* cubic BaSe(100)/tetragonal ThOSe(001) junction: ML-r2SCAN+rVV10 (remark: this method failed a lab check) W_sep 0.48 J m-2